Values estimated by a neural network (not simulated directly).

[an ML model of the study of adsorption in HSE06+D4 (starting from r²SCAN+rVV10's structures)] Tl₂ZrSnTe₄ (Pbcm), (100) facet: ΔE_O* (HSE06+D4) = 0.99 eV
[ML-RPBE] Hf₅Mo₂Zn₂N₆ (R3̄m), (011̄2) facet: adsorption energy of atomic hydrogen at the GGA-RPBE level = -0.69 eV
[ML-r2SCAN] Nb4ReN2 (I4/mmm), (103) surface: NH₃ adsorption energy (r2SCAN) = -1.31 eV
[ML-RPBE] NbPt (P4/mmm), (101) facet: DFT-RPBE OH adsorption energy = -1.25 eV
[an ML model of the study of adsorption in HSE06 (starting from r²SCAN's structures)] Ti₄Ir₂₀AgAu₁₁In₄ (P2), (101) facet: energy of adsorption of CO from the Heyd–Scuseria–Ernzerhof (HSE06) functional = -2.20 eV
[ML-RPBE] Ca₂IrGe₂ (Cmc2₁), (130) facet: adsorption energy of atomic oxygen at the GGA-RPBE level = -1.07 eV
[ML-RPBE] Pd₂BiTe (P6̄m2), (112̄1) facet: DFT-RPBE COOH adsorption energy = 0.07 eV
[ML-RPBE] Co₁₃Pd₂Si₄ (Cmmm), (010) facet: DFT-RPBE CH₃ adsorption energy = 0.81 eV
[ML-r2SCAN] HfZrSbAs (P3̄m1), (011̄2) facet: E_ads(H) from r2SCAN = -0.79 eV
[an ML model of the study of adsorption in HSE06+D4 (starting from r²SCAN's structures)] holmium orthoferrite (HoFeO₃) (Pnma), (100) facet: ΔE_ads(CH₃) at the HSE06-D4 level = 0.44 eV
[ML-RPBE] NbCrP (P3m1), (01-11) surface: adsorption energy of atomic nitrogen at the GGA-RPBE level = -1.36 eV
[an ML model of the study of adsorption in HSE06 (starting from r²SCAN's structures)] La₃Fe₄Al₂ (C2/m), (001) facet: E_ads(H) from HSE06 = -0.81 eV
[ML-RPBE] CaGeN₂ (I4̄2d), (110) facet: adsorption energy of atomic hydrogen at the GGA-RPBE level = -0.52 eV
[ML-r2SCAN] SrCu₅ (P6/mmm), (0001) facet: E_ads(F) from r2SCAN = -2.19 eV
[ML-BEEF-vdW, on RPBE's structures] BaZn₆As₂ (P4/mmm), (001) facet: H adsorption energy (BEEF-vdW) = 0.47 eV
[an ML model of the study of adsorption in HSE06+D4 (starting from r²SCAN's structures)] CsCo3Ge4 (R-3m), (01-18) surface: ΔE_F* (HSE06+D4) = -1.25 eV
[an ML model of the study of adsorption in HSE06 (starting from r²SCAN's structures)] NbZn₄ (R3̄), (101̄7) facet: E_ads(H) from HSE06 = -0.66 eV
[ML-RPBE] La₂RuAuIn (P2₁/m), (102̄) facet: adsorption energy of atomic sulfur at the GGA-RPBE level = -2.44 eV
[ML-RPBE] Fe₃AsTe₂ (P6₃/mmc), (101̄1) facet: adsorption energy of atomic hydrogen at the GGA-RPBE level = 0.08 eV
[ML-RPBE] K₄Ta₃O₁₀ (I4/mmm), (112) facet: adsorption energy of atomic nitrogen at the GGA-RPBE level = 1.23 eV
[an ML model of the study of adsorption in HSE06 (starting from r²SCAN's structures)] Ga₃InP₄ (P4̄3m), (100) facet: E_ads(H) from HSE06 = 0.11 eV
[ML-r2SCAN] Pt₃TeS₅ (P3m1), (0001) facet: E_ads(N) from r2SCAN = 2.12 eV
[an ML model of the study of adsorption in HSE06 (starting from r²SCAN's structures)] Rh3SiSb (P2), (100) surface: energy of adsorption of CO from the Heyd–Scuseria–Ernzerhof (HSE06) functional = -1.76 eV
[an ML model of the study of adsorption in HSE06+D4 (starting from r²SCAN's structures)] LaPtZn (I4₁md), (112) facet: ΔE_F* (HSE06+D4) = -2.33 eV